Approximate values: calculated results with some random noise added.

The migration barrier within the (0 0 1) plane for vacancy-mediated Zn diffusion on the Ga sublattice in wurtzite gallium(III) nitride (charge state -4) (remark: The guest and the vacancy have formal charges of one sign, so they may repel, and be kept together only by the definition), according to approximate HSE06, is 2.58 eV.
According to approximate HSE06, the migration barrier for 3D percolation for Cr interstitial migration in zinc-blende indium(III) phosphide (charge state +1, unpaired electrons: 5) equals 0.22 eV.
For Mg migration by the vacancy mechanism in GaAs (F-43m, zinc-blende, on Ga's site, paired with a vacancy of Ga, charge -4) (remark: The guest and the vacancy have formal charges of one sign, so they may repel, and be kept together only by the definition; In r2SCAN a form with the empty site further from the guest, or the host further rearranged, lies up to 0.2 eV below the lowest compact form; The r2SCAN search in 216 sites also met a path whose top is at only about 1.8 eV), the migration barrier for 3D percolation at the approximate r2SCAN level of theory is 1.57 eV.
In approximate r2SCAN, the migration barrier for 3D percolation associated with C interstitial migration in wurtzite aluminium nitride (charge state -2) (remark: In r2SCAN a form with the displaced host atom further from the guest, or the host further rearranged, lies up to 0.1 eV below the lowest compact form) is 1.25 eV.
For Pd migration by the interstitial mechanism in SiC (F-43m, 3C, charge 0), the migration barrier for 3D percolation at the approximate r2SCAN level of theory is about 1.50 eV.
Estimated migration barrier for 3D percolation for Ta interstitial migration in zinc-blende gallium(III) phosphide (charge state +2, unpaired electrons: 3) (remark: If the spin changes on the way, to 1 unpaired electrons, the barrier in r2SCAN could be as low as 1.89 eV; If the spin changes on the way, to 1 unpaired electrons, the barrier in HSE06 could be as low as 2.06 eV) (approximate r2SCAN): about 1.8 eV.
The approximate r2SCAN value of the migration barrier for 3D percolation for vacancy-mediated F diffusion on the O sublattice in rock-salt magnesia (charge state +1) (remark: At the highest saddle the closed shell isn't the lowest electronic state) is 4.38 eV.
The approximate HSE06 migration barrier for 3D percolation for vacancy-mediated As diffusion on the Ge sublattice in diamond-cubic germanium (charge state -2, unpaired electrons: 1) (remark: At the lowest form or the saddle a carrier is only weakly bound, and spreads over much of the supercell; The program warned of excitonic_instability at the lowest form or on the highest hop, so an electronic state may not be the lowest) is 0.99 eV.
The predicted migration barrier within the (0 0 1) plane for Ar interstitial migration in hexagonal boron nitride (charge state 0), using approximate r2SCAN, is about 0.2 eV.
The approximate r2SCAN number for the migration barrier within the (0 0 1) plane of Ti interstitial migration in bulk 2H-tungsten(IV) selenide (charge state +1, unpaired electrons: 3) is about 0.86 eV.
